Estimated by a model fitted to DFT

formula; theory; remark; result
Co(0001) bonded to MnP-type NiGe(210); estimated r2SCAN+rVV10; this method has passed no lab check, and failed one on pairs that react; ideal work of separation (W_sep) 2.85 J/m²
P-31m Ta2N(0001) on Pnma Sr2Si(100); estimated r2SCAN+rVV10; this method failed a lab check: work of separation; separation work 1.61 J/m²
Fm-3m Th(100) on R-3m BaTiF6(10-10); estimated r2SCAN+rVV10; this method failed a lab check: work of separation; separation work 0.93 J/m²
Immm Nb3B4(001) on R-3m CuAlO2(11-20); estimated r2SCAN+rVV10; this method failed a lab check: work of separation; separation work 1.96 J/m²
P6/mmm ScB2(0001) on I41/amd Sn(110); estimated r2SCAN+rVV10; -; separation work 2.66 J/m²
Pnma PdSi(101) on Fm-3m Al(111); estimated r2SCAN+rVV10; -; separation work 2.21 J/m²
PbS(100)/AgLaOS(102) interface; estimated r2SCAN+rVV10; -; separation work 0.98 J/m²
Ccce AuSn4(010) on R-3m AgScO2(01-12); estimated r2SCAN+rVV10; this method failed a lab check: work of separation; separation work 0.73 J/m²